# Values estimated by a neural network for materials that may not exist (not calculations)

Within ML-r²SCAN, a solid solution of calcium in aluminum at a temperature of 800 K is found to have a grain boundary segregation free energy of -1.06 eV.